Surrogate-model predictions

* wurtzite AlN, Si at a site normally held by Al as a nearest neighbour of an extra Al atom between lattice sites: surrogate HSE06 energy gain upon Si_Al(+1) + Al_i(-1) → Si_Al–Al_i(0) 2.07 eV
* zinc-blende GaSb, Te_Sb-K_i complex: estimated HSE06 binding energy (positive if they attract) (Te_Sb(+1) + K_i(+1) → Te_Sb–K_i(+2)) -0.22 eV
* polar orthorhombic HfO2, Be_Hf-Li_i complex: ML-estimated HSE06 E_B (neutral) 5.62 eV
* ZB InP, Li-on-In substitution next to one Al atom in place of a host In atom: ML-HSE06 binding energy in the neutral charge state 0.09 eV
* Si2N2O (Cmc21), F substituting for O directly beside the Be-on-Si substitution: ML-estimated HSE06 binding energy for all-neutral constituents 5.8 eV
* 2H-WSe2 (P63/mmc), Ni_i defect with a single Be atom replacing W as its nearest neighbour: estimated HSE06 binding energy (positive if they attract) (Be_W(-2) + Ni_i(0) → Be_W–Ni_i(-2)) 1.31 eV
* diamond cubic Si (Fd-3m), interstitial sodium beside arsenic substituting for silicon: ML-predicted HSE06 pair binding energy (As_Si(+1) + Na_i(+1) + 2 e⁻ → As_Si–Na_i(0)) 0.09 eV
* 3C-SiC, S_Si substitutional defect in the first coordination shell of O substituting for C: estimated HSE06 binding energy (positive if they attract) (O_C(+1) + S_Si(+1) → O_C–S_Si(+2)) 2.1 eV